# Machine-learning estimates for real and hypothetical materials (not calculations)

crystal  space group  system  functional  result
perovskite CrLuO3  -  evaluated at temperature T = 300 K  ML-r2SCAN+U  lattice thermal conductivity κ_pure of isotopically pure material 7.9 W/mK
AsBa2NbO12Ta2  P-1, #2  evaluated at temperature T = 300 K  ML-DFT (r2SCAN)  lattice thermal conductivity κ_pure of isotopically pure material 2.12 W/mK
AgCs4S7VZr  P1, #1  -  ML-r2SCAN+rVV10  directionally averaged lattice thermal conductivity κl at 300 K for a monoisotopic composition (Peierls–Boltzmann equation, r2SCAN) 0.312 W/mK
CdF9Mg2Tl3  P-3m1, #164  evaluated at temperature T = 300 K  ML-DFT (r2SCAN)  lattice thermal conductivity κ_pure of isotopically pure material 1.12 W/mK
Ag4GeO4  P-1, #2  evaluated at temperature T = 300 K  ML-DFT (r2SCAN)  lattice thermal conductivity κ_pure of isotopically pure material 0.81 W/mK
H6InMgNa  P321, #150  -  ML-DFT (r2SCAN)  directionally averaged lattice thermal conductivity κl at 300 K for a monoisotopic composition (Peierls–Boltzmann equation, r2SCAN) 4.0 W/mK
CaCd12Se18Zn5  R3m, #160  evaluated at temperature T = 300 K  ML-DFT (r2SCAN)  lattice thermal conductivity κ_pure of isotopically pure material 3.07 W/mK
AlAs4GaSiZn  I-4, #82  -  ML-r2SCAN+rVV10  directionally averaged lattice thermal conductivity κl at 300 K for a monoisotopic composition (Peierls–Boltzmann equation, r2SCAN) 27.6 W/mK
As2CeLiZn  P3m1, #156  temperature: 300  ML-DFT (r2SCAN)  directionally averaged lattice thermal conductivity κl at 300 K for a monoisotopic composition (Peierls–Boltzmann equation, r2SCAN) 4.5 W/mK
Cs4F12Mn2Ru  I41/amd, #141  evaluated at temperature T = 300 K  ML-r2SCAN+U  lattice thermal conductivity κ_pure of isotopically pure material 0.73 W/mK
GdKLiNbO5  P4/nmm, #129  evaluated at temperature T = 300 K  ML-DFT (r2SCAN)  lattice thermal conductivity κ_pure of isotopically pure material 2.98 W/mK
AcBi2KNa2Se4Te2  C2, #5  temperature: 300  ML-r2SCAN+rVV10  directionally averaged lattice thermal conductivity κl at 300 K for a monoisotopic composition (Peierls–Boltzmann equation, r2SCAN) 0.77 W/mK
F18Ni3RuTi2  R-3, #148  evaluated at temperature T = 300 K  ML-r2SCAN+U  lattice thermal conductivity κ_pure of isotopically pure material 4.1 W/mK
K2S3Zr  P21/m, #11  evaluated at temperature T = 300 K  ML-r2SCAN+rVV10  lattice thermal conductivity κ_pure of isotopically pure material 1.54 W/mK
CsIn2KSb8  C2, #5  -  ML-r2SCAN+rVV10  directionally averaged lattice thermal conductivity κl at 300 K for a monoisotopic composition (Peierls–Boltzmann equation, r2SCAN) 0.67 W/mK
BiO4Te  C2, #5  -  ML-r2SCAN+rVV10  directionally averaged lattice thermal conductivity κl at 300 K for a monoisotopic composition (Peierls–Boltzmann equation, r2SCAN) 1.45 W/mK
AlIn2NaSe6Si  I-4, #82  evaluated at temperature T = 300 K  ML-r2SCAN+rVV10  lattice thermal conductivity κ_pure of isotopically pure material 1.03 W/mK
NdAgGeO4  P63/mmc  -  ML-DFT (r2SCAN)  directionally averaged lattice thermal conductivity κl at 300 K for a monoisotopic composition (Peierls–Boltzmann equation, r2SCAN) 3.3 W/mK
AgAlSe8Tl4  P-42m, #111  evaluated at temperature T = 300 K  ML-r2SCAN+rVV10  lattice thermal conductivity κ_pure of isotopically pure material 0.60 W/mK
Ca3Mn2O9Zr  P63/mmc, #194  evaluated at temperature T = 300 K  ML-r2SCAN+U  lattice thermal conductivity κ_pure of isotopically pure material 3.5 W/mK
Al2Ca2N4Sr  Cm, #8  evaluated at temperature T = 300 K  ML-DFT (r2SCAN)  lattice thermal conductivity κ_pure of isotopically pure material 7.3 W/mK
BaCuCrS3  Amm2  temperature: 300  ML-DFT (r2SCAN)  directionally averaged lattice thermal conductivity κl at 300 K for a monoisotopic composition (Peierls–Boltzmann equation, r2SCAN) 2.77 W/mK
ZnIn2TeS3  P2/m  at 300 K  ML-r2SCAN+rVV10  lattice thermal conductivity κ_pure of isotopically pure material 4.3 W/mK
F3OTa  P21/c, #14  evaluated at temperature T = 300 K  ML-r2SCAN+rVV10  lattice thermal conductivity κ_pure of isotopically pure material 2.85 W/mK
Ac3AlLa3ScTe12  R-3, #148  -  ML-r2SCAN+rVV10  directionally averaged lattice thermal conductivity κl at 300 K for a monoisotopic composition (Peierls–Boltzmann equation, r2SCAN) 0.63 W/mK
Nd4S12Si3  R3c, #161  evaluated at temperature T = 300 K  ML-DFT (r2SCAN)  lattice thermal conductivity κ_pure of isotopically pure material 0.59 W/mK
MgZnTeS  R3m  at 300 K  ML-DFT (r2SCAN)  lattice thermal conductivity κ_pure of isotopically pure material 15.7 W/mK
B3La3Mg2Se11  P1, #1  evaluated at temperature T = 300 K  ML-r2SCAN+rVV10  lattice thermal conductivity κ_pure of isotopically pure material 0.95 W/mK
Ba2TeSe  R-3m  temperature: 300  ML-r2SCAN+rVV10  directionally averaged lattice thermal conductivity κl at 300 K for a monoisotopic composition (Peierls–Boltzmann equation, r2SCAN) 5.4 W/mK
Al4Zr3O12  Pnma  -  ML-DFT (r2SCAN)  directionally averaged lattice thermal conductivity κl at 300 K for a monoisotopic composition (Peierls–Boltzmann equation, r2SCAN) 6.2 W/mK
GeNb2O6  R3m, #160  evaluated at temperature T = 300 K  ML-DFT (r2SCAN)  lattice thermal conductivity κ_pure of isotopically pure material 2.02 W/mK
Ca2P3V  Cmc21, #36  evaluated at temperature T = 300 K  ML-DFT (r2SCAN)  lattice thermal conductivity κ_pure of isotopically pure material 4.8 W/mK